crystal & symmetry & system & functional & remark & result \\
\hline
Pt2MnSb(111) surface & Fm-3m, #225 & - & ML-r2SCAN & - & surface energy 0.70 J/m² \\
Pt3Sn/GaSb (110) Schottky junction & - & - & ML-r²SCAN with HSE06 band edges & this method failed a lab check & electron barrier 0.40 eV \\
CsPb26S26F & R3m, #160 & - & ML-HSEsol & - & energy of formation -0.65 eV per atom \\
glassy hafnium titanium bismuth oxide (Ti/(Hf+Ti+Bi) = 0.39, Bi/(Hf+Ti+Bi) = 0.2) & - & - & ML-r²SCAN+rVV10 & a learned potential made the glass & Young's modulus 112 GPa \\
LiHfSbS4 & P-42m, #111 & - & ML-r²SCAN+rVV10 & - & estimated band gap 0.79 eV \\
Sr8SbNi4 & C2/m, #12 & - & ML-r²SCAN+rVV10 & - & plasma frequency 1.72 eV \\
In0.125Al0.875As0.5P0.5/Al0.875Ga0.125As0.9375P0.0625 on GaAs(001) & - & - & ML-HSE06 + SOC & this method failed a lab check & electron barrier from the first layer into the second 0.16 eV \\
Cs2O & P-3m1 & - & ML-HSE06 & - & estimated band gap 2.13 eV \\
La2Ir4YP3 & P-4m2, #115 & - & ML-r2SCAN & - & estimated band gap 0.00 eV \\
C8H9NO3 & P-1, #2 & - & ML-r²SCAN+rVV10 & - & mean electron mass 5.4 electron masses \\
MgWO4 & P-1 & (1-10) surface, from the bulk band edges & ML-HSE06 & - & ionization potential 8.74 eV \\
SbYGeSe4 & I-4, #82 & - & ML-r2SCAN & - & mean lattice thermal conductivity with one isotope of each element at 300 K by the Boltzmann equation in r2SCAN 0.67 W/(m K) \\